Task: estimate the ML-r²SCAN result for MnO3Pt (P21/c).
Answer: average LTC at 300 K excluding isotope scattering, from r2SCAN Boltzmann transport calculations 8.2 W/(m K)

Q: What does ML-r²SCAN give for PaGeO4F (C2/m) (at 300 K)?
A: The isotope-pure lattice thermal conductivity (LTC) is 4.3 W/(m K).

Task: estimate the ML-r2SCAN+rVV10 result for HNaS3 (P21).
Answer: average LTC at 300 K excluding isotope scattering, from r2SCAN Boltzmann transport calculations 0.71 W/(m K)

Task: estimate the ML-r²SCAN result for Hg2GeO4 (I-42m).
Answer: average LTC at 300 K excluding isotope scattering, from r2SCAN Boltzmann transport calculations 1.33 W/(m K)

Task: estimate the ML-r²SCAN result for Cl8Na6Zn (P-42m) (temperature: 300).
Answer: average LTC at 300 K excluding isotope scattering, from r2SCAN Boltzmann transport calculations 1.07 W/(m K)

Task: estimate the ML-r2SCAN+rVV10 result for As8Ca4CoMg3Sr4 (Cmc21) (at 300 K).
Answer: isotope-pure lattice thermal conductivity (LTC) 2.25 W/(m K)

Q: What does ML-r²SCAN give for Al2O5Sr2 (C2/c) (at 300 K)?
A: The isotope-pure lattice thermal conductivity (LTC) is 2.72 W/(m K).

Task: estimate the ML-r2SCAN+rVV10 result for GeInPS3Sn (Pmn21).
Answer: average LTC at 300 K excluding isotope scattering, from r2SCAN Boltzmann transport calculations 1.84 W/(m K)

Q: What does ML-r2SCAN+U give for Ba2FeInS5 (Imma) (at 300 K)?
A: The isotope-pure lattice thermal conductivity (LTC) is 1.28 W/(m K).

Task: estimate the ML-r2SCAN+rVV10 result for In2OTe2 (Imm2) (at 300 K).
Answer: isotope-pure lattice thermal conductivity (LTC) 3.16 W/(m K)

Task: estimate the ML-r²SCAN result for GdO12P4Rb (P21/c) (at 300 K).
Answer: isotope-pure lattice thermal conductivity (LTC) 1.26 W/(m K)

Task: estimate the ML-r²SCAN result for Ge3MgO9Ti (P-1) (temperature: 300).
Answer: average LTC at 300 K excluding isotope scattering, from r2SCAN Boltzmann transport calculations 11.1 W/(m K)

Task: estimate the ML-r²SCAN result for AgIn2S6Se11Y3Zn9 (P-1).
Answer: average LTC at 300 K excluding isotope scattering, from r2SCAN Boltzmann transport calculations 1.20 W/(m K)

Q: What does ML-r2SCAN+rVV10 give for MgScInTe3 (P1) (temperature: 300)?
A: The average LTC at 300 K excluding isotope scattering, from r2SCAN Boltzmann transport calculations is 0.65 W/(m K).

Task: estimate the ML-r²SCAN result for N2Sc4Se3 (C2/m).
Answer: average LTC at 300 K excluding isotope scattering, from r2SCAN Boltzmann transport calculations 5.7 W/(m K)

Task: estimate the ML-r²SCAN result for BiCdSe2Cl (Pnma) (at 300 K).
Answer: isotope-pure lattice thermal conductivity (LTC) 0.83 W/(m K)

Q: What does ML-r²SCAN give for AgAlSnS4 (Imma) (at 300 K)?
A: The isotope-pure lattice thermal conductivity (LTC) is 2.81 W/(m K).

Task: estimate the ML-r2SCAN+rVV10 result for MnRb6S4 (P63mc) (at 300 K).
Answer: isotope-pure lattice thermal conductivity (LTC) 0.91 W/(m K)

Q: What does ML-r²SCAN give for Y2Zn2(CN2) (P63/mmc) (at 300 K)?
A: The isotope-pure lattice thermal conductivity (LTC) is 9.6 W/(m K).

Q: What does ML-r²SCAN give for Ca4LaO14Si2Sr2Ta (Pc)?
A: The average LTC at 300 K excluding isotope scattering, from r2SCAN Boltzmann transport calculations is 1.29 W/(m K).

Task: estimate the ML-r2SCAN+U result for Al6Ca3Mn3Mo2O24 (P212121) (at 300 K).
Answer: isotope-pure lattice thermal conductivity (LTC) 4.7 W/(m K)

Task: estimate the ML-r²SCAN result for Ge5Li2Mg2O13 (P-1).
Answer: average LTC at 300 K excluding isotope scattering, from r2SCAN Boltzmann transport calculations 1.84 W/(m K)

Q: What does ML-r2SCAN+rVV10 give for Ga10S9Se6 (P3) (temperature: 300)?
A: The average LTC at 300 K excluding isotope scattering, from r2SCAN Boltzmann transport calculations is 5.3 W/(m K).

Q: What does ML-r2SCAN+U give for Mg2O8W3 (P21/c) (at 300 K)?
A: The isotope-pure lattice thermal conductivity (LTC) is 13.8 W/(m K).